distrontium silicide (space group Pnma), Hᵢ center
functional: ML-r2SCAN with HSE06 band edges
remark: further charges may be stable
transition level above valence band (+1/0): 0.6 eV

Ti₇SiSn₇O₃₀ (space group P2₁/c)
functional: ML-r2SCAN meta-GGA
shear modulus: 107 GPa

Ni(NH₃)₂Br₂ (space group C2/m)
functional: ML-r2SCAN+U
formation energy: -0.6 eV per atom

glassy Al-P-Sn-O (cation ratio Al:P:Sn = 58:35:7)
functional: ML-r2SCAN meta-GGA
remark: a learned potential made the glass
static dielectric constant: 6.5

La2O3 (space group Cmcm), (111) surface
functional: ML-r2SCAN meta-GGA
ionization potential: 5.0 eV

ZnIrF₆ (space group R-3), V_F center
functional: ML-r2SCAN with HSE06 band edges
remark: further charges may be stable
transition level above valence band (+1/0): 1.1 eV

CsBa₁₁Mo₃OsH₂₄O₃F (space group Pm)
functional: ML-r2SCAN meta-GGA
predicted band gap: 1.5 eV

glassy Se-Ge-Si (40 at.% Ge and 16 at.% Si, balance Se)
functional: ML-r2SCAN+rVV10
remark: a learned potential made the glass
density: 4.3 g/cm³

InAsP (P content 68.75%)/InAsP (P content 37.5%) heterojunction, pseudomorphic on GaSb(110)
functional: ML-HSE06+SOC
remark: this method failed a lab check
electron barrier from the first layer into the second: -0.1 eV

Ba3Sc3AlCu3Rh3 (space group F-43m)
functional: ML-r2SCAN meta-GGA
predicted band gap: 0.0 eV

Sm3MoP5Pd3 (space group P63/mmc)
functional: ML-HSE06 hybrid DFT
remark: 4f levels left out
predicted band gap: 0.0 eV

Ti₂Ga on Ga₂AsSb(001)
functional: ML-r2SCAN meta-GGA
interface energy: 0.5 J/m²